Estimated by a model fitted to DFT

Within ML-r2SCAN+rVV10, a Pb (111)/BAs (111)B stack (remark: this method failed a lab check: work of separation) is found to have a work of separation of 1.16 J/m². Pmn21 Cu2HgSiS4(110) on I41/a BaAu2O4(100) was studied in ML-r2SCAN+rVV10, where its work of separation equals 1.37 J/m². P-3m1 MgCl2(0001) on Fd-3m MgRh2O4(111) was studied in ML-r2SCAN+rVV10, where its work of separation equals 0.52 J/m². Im-3m W(100) on Pc Ag2ZnSiS4(010) was studied in ML-r2SCAN+rVV10 (remark: this method failed a lab check: work of separation), where its work of separation equals 2.42 J/m². Within ML-r2SCAN+rVV10, a Ni$_{2}$Si (001)/GaSb (100) stack (remark: this method failed a lab check: work of separation) is found to have a work of separation of 1.93 J/m². Within ML-r2SCAN+rVV10, a CoPt (001)/NdPt$_{2}$ (110) stack is found to have a work of separation of 3.93 J/m². an In (101)/LaPb$_{3}$ (100) stack was studied in ML-r2SCAN+rVV10, where its work of separation equals 1.31 J/m². Within ML-r2SCAN+rVV10, a Ni (110)/NaMgAs (001) stack (remark: this method failed a lab check: work of separation) is found to have a work of separation of 0.89 J/m². Within ML-r2SCAN+rVV10, R-3c Ti2O3(11-20) on I4/mmm Sr4As2O(101) (remark: this method failed a lab check: work of separation) is found to have a work of separation of 1.19 J/m². a CoB (210)/CeO$_{2}$ (110) stack was studied in ML-r2SCAN+rVV10 (remark: this method failed a lab check: work of separation), where its work of separation equals 1.77 J/m². a ScGe (001)/Sr$_{2}$Si (001) stack was studied in ML-r2SCAN+rVV10 (remark: this method failed a lab check: work of separation), where its work of separation equals 1.19 J/m². Within ML-r2SCAN+rVV10, a CaZn$_{2}$P$_{2}$ (0001)/BAs (111)B stack is found to have a work of separation of 1.74 J/m².